lithium niobite (LiNbO2) by ML-HSE06, on the structure from r²SCANh → electronic permittivity in HSE06 7.75
monoclinic BaCa3Sc2Al6Te16 (P2) by ML-r²SCAN and r²SCAN+rVV10 → electronic permittivity 7.08
cubic CdAl2Te4 (Pm-3n) by ML-DFT-r2SCAN → electronic permittivity 6.81
Ra2MoO4 (Pnma) by ML-r²SCAN+U and HSE06 → electronic permittivity 4.43
ZnTiO3 (R-3) by ML-r²SCANh → electronic permittivity 4.91
monoclinic NiMoO4 (P21/c) by ML-DFT-HSE06 → electronic permittivity 3.88
Na2Bi3SeO6F5 (I4/mmm) by ML-DFT-HSE06 → electronic permittivity 3.46
tetragonal Mg2CdZn2Se5 (I-4m2) by ML-DFT-r2SCAN → electronic permittivity by r2SCAN 5.41
monoclinic Hf2GeO6 (Cm) by ML-r²SCAN0 → electronic permittivity 3.61
monoclinic Ag2SO3 (P21/c) by ML-DFT-r2SCAN → electronic permittivity 4.31
Ba2GdNbO6 double perovskite (I4/m) by ML-DFT-r2SCAN → electronic permittivity 4.54
Ag2SbF8 (P21/c) by ML-DFT-HSE06 → electronic permittivity 2.92
hexagonal In4Al2S9 (P63cm) by ML-r²SCAN and r²SCAN+rVV10 → electronic permittivity 6.23
rhombohedral AuPaO4 (R-3m) by ML-DFT-r2SCAN → electronic permittivity by r2SCAN 6.94
monoclinic Na4Np4As3PO20 (C2/c) by ML-DFT-r2SCAN → electronic permittivity 3.66
cubic Y3Co2Al3O12 (Ia-3d) by ML-DFT-HSE06 → electronic permittivity 3.89